However they are worded, all statements below give machine-learned estimates of the named method's results, not calculations or measurements. Some random noise has been added.

The ML-estimated hybrid DFT (HSE06) interstitial trapping energy for interstitial chromium attached to a vacancy whose nearest neighbours include four Bi in diamond cubic silicon (remark: all defects neutral) is 0.46 eV.
If you need the full dissociation energy (cost of separating the cluster into a vacancy and individual dopants, all neutral) for the BeBi3V cluster in Ge, ML-estimated hybrid DFT (HSE06) gives about 5.9 eV.
With exchange and correlation described by ML-estimated DFT (r2SCAN), the minimum segregation energy (interface minus semiconductor interior, at the most favourable site) for interstitial manganese placed at the ZrMo2 (relaxed from COD 1522745)-on-silicon(111) interface (remark: an idealized interface) is -2.9 eV.
Within ML-estimated DFT (r2SCAN), the interfacial work of separation (both surfaces relaxed, impurity retained by the one that binds it more strongly) for the interface between nickel(001) and tetragonal zirconia-structured hafnium oxide (101) containing chlorine at 3/4 monolayer coverage (remark: not checked against measurements) comes to 0.26 J/m².
Note that the ML-estimated DFT (r2SCAN) interfacial dopant segregation energy for a single hydrogen interstitial at the junction of yttrium monosulfide and silicon(111) (remark: an idealized interface) is -0.97 eV.
With ML-estimated DFT (r2SCAN), the relaxed work of adhesion for titanium aluminide (101) bonded to Ti-terminated pentatitanium trisilicide (10-11) with an amount of chlorine equivalent to 1/4 ML in between (remark: not checked against measurements) is 1.16 J/m².
The binding energy (positive if they attract) (between neutral defects) that ML-estimated hybrid DFT (HSE06) assigns to Cd at a substitutional site adjacent to vanadium at a substitutional site in germanium is about 0.8 eV.
Our ML-estimated DFT (r2SCAN) estimate of the segregation energy (dopant energy at the best interface site minus that inside the semiconductor) for an interstitial sodium atom at the interface that silicon(110) forms with trimolybdenum silicide (remark: an idealized interface) is -1.05 eV.
For an overlayer of nickel(111) on lanthanum oxybromide (001) with chlorine at a dose of 5.8e14 cm^-2 at the buried interface (remark: not checked against measurements), we find the ML-estimated DFT (r2SCAN) relaxed work of separation (cost per unit area of detaching the film, with the impurity on the more favourable face) to be 0.2 J/m².
Applied to hydrogen at an interstitial site at an interface site in the chromium monogermanide/silicon(111) stack (remark: an idealized interface), ML-estimated DFT (r2SCAN) gives the segregation energy (best interface site versus semiconductor bulk, negative values favour pile-up) as about -2.2 eV.
The work of separation (relaxed, with the impurity staying on whichever surface gives the lower energy) that ML-estimated DFT (r2SCAN) assigns to chromium(110) on yttrium oxyfluoride (0001) with a sheet density of 5.0e14 sulfur atoms per cm² trapped beneath the film (remark: not checked against measurements) is 0.1 J/m².
With the ML-estimated hybrid DFT (HSE06) functional, the association energy (neutral defects, isolated defects minus complex) for the Te–C complex (Te_P–C_i) in InP works out to 1.02 eV.
Going by ML-estimated DFT (r2SCAN), the interface segregation energy (referenced to the dopant inside the semiconductor, negative if the best interface site attracts it) for the magnesium/silicon(111) interface with interstitial scandium (remark: an idealized interface) should be -0.2 eV.
System: one carbon atom in an interstitial position at the diplatinum silicide/SiGe(001) interface (remark: an idealized interface); functional: ML-estimated DFT (r2SCAN); interface segregation energy: -0.42 eV.
Within ML-estimated DFT (r2SCAN), the bulk-to-interface segregation energy for one tin atom in place of a host Si atom sitting between the Pt2Ge film and the silicon(111) surface (remark: an idealized interface) comes to about -0.3 eV.
